Surrogate-model predictions

[surrogate HSE06] sinoite (Si2N2O), substitutional lutetium on the silicon sublattice next to substitutional nitrogen on the oxygen sublattice (remark: shallow levels aren't counted): distance of the +2/+1 level below the conduction band = 5.8 eV
[surrogate HSE06] beta-Ga2O3 in C2/m, complex of C substituting for O and Ge on the Ga sublattice at nearest-neighbour separation (remark: shallow levels aren't counted): ε(+5/+1) measured down from the conduction band edge = 2.23 eV
[ML-predicted HSE06] α-quartz SiO2, Fe at a site normally held by Si as a nearest neighbour of C substituting for O (remark: shallow levels aren't counted): -1/-2 thermodynamic level below the CBM = 1.6 eV
[ML-HSE06] wurtzite AlN, one Sb atom in place of a host Al atom immediately neighbouring one Fe atom in place of a host Al atom (remark: shallow levels aren't counted): depth of the 0/-1 level below the CBM = 1.52 eV
[ML-predicted HSE06] Hf0.5Zr0.5O2 in hafnia's polar orthorhombic form, with Hf and Zr in alternate (001) planes, Y_Hf-Zn_Zr pair (remark: shallow levels aren't counted): transition level below conduction band (-1/-3) = 4.07 eV
[surrogate HSE06] zinc-blende GaAs, H_i interstitial beside C on the Ga site (remark: shallow levels aren't counted): transition level below conduction band (+2/0) = 1.1 eV
[ML-estimated HSE06] quartz-type GeO2, interstitial K next to interstitial O (remark: shallow levels aren't counted): distance of the +2/+1 level below the conduction band = 4.83 eV
[ML-predicted HSE06] monoclinic ZrO2, Ca on Zr's site next to interstitial Na (remark: shallow levels aren't counted): +1/-1 level below the conduction band minimum = 4.13 eV
[estimated HSE06] 3C-SiC, single F atom replacing Si adjacent to the O-on-C substitution (remark: shallow levels aren't counted): 0/-1 thermodynamic level below the CBM = 0.07 eV
[ML-predicted HSE06] HfO2 in Pca21, V_Hf-K_i pair (remark: shallow levels aren't counted): depth of the +1/-1 level below the CBM = 4.62 eV
[estimated HSE06] bixbyite In2O3, Cl_O-Ni_i complex (remark: shallow levels aren't counted): energy of the +3/+2 transition below the conduction band bottom = 0.86 eV
[ML-predicted HSE06] diamond, extra, interstitial Be atom beside S at a C site (remark: shallow levels aren't counted): transition level below conduction band (+2/+1) = 3.06 eV
[ML-estimated HSE06] rutile SnO2 in P42/mnm, In_Sn substitutional defect next to a single Mg atom replacing Sn (remark: shallow levels aren't counted): 0/-1 level below the conduction band minimum = 1.82 eV
[surrogate HSE06] alpha-Al2O3 in R-3c, Y_Al-Li_i pair (remark: shallow levels aren't counted): transition level below conduction band (+1/-1) = 0.84 eV
[ML-HSE06] wurtzite GaN in P63mc, Li_Ga-Sn_Ga complex (remark: shallow levels aren't counted): energy of the 0/-1 transition below the conduction band bottom = 2.41 eV
[ML-estimated HSE06] antiferrodistortive SrTiO3, interstitial Ni and Be substituting for Sr on neighbouring sites (remark: shallow levels aren't counted): depth of the 0/-1 level below the CBM = 0.05 eV
[ML-predicted HSE06] hexagonal La2O3, Li substituting for La next to a Zr_La substitution (remark: shallow levels aren't counted): +2/+1 transition level relative to the CBM (downward) = 4.9 eV
[ML-HSE06] InGaZnO4 in P2/m, Fe-on-In substitution adjacent to Ag on the In sublattice, an ordered alloy (remark: shallow levels aren't counted): charge transition level (-1/-2) below the conduction band minimum = 1.39 eV
[ML-estimated HSE06] rhombohedral LaAlO3, Ta on the Al sublattice as a nearest neighbour of the La_i defect (remark: shallow levels aren't counted): transition level below conduction band (+2/+1) = 0.73 eV
[ML-HSE06] germanium, Te_Ge-V_Ge pair (remark: shallow levels aren't counted): charge transition level (0/-1) below the conduction band minimum = 0.52 eV
[ML-HSE06] wurtzite ZnO, N_O-S_O complex (remark: shallow levels aren't counted): depth of the +1/0 level below the CBM = 1.63 eV
[estimated HSE06] zinc-blende BN, nearest-neighbor pair of Se substituting for N and substitutional S on the N sublattice (remark: shallow levels aren't counted): CBM-referenced depth of ε(+2/0) = 0.9 eV
[ML-HSE06] cubic Y2O3 in Ia-3, interstitial Cl next to interstitial Cu (remark: shallow levels aren't counted): +1/0 transition level relative to the CBM (downward) = 3.14 eV
[ML-HSE06] β-Si3N4, O on the N site next to interstitial Si (remark: shallow levels aren't counted): +1/-1 thermodynamic level below the CBM = 2.55 eV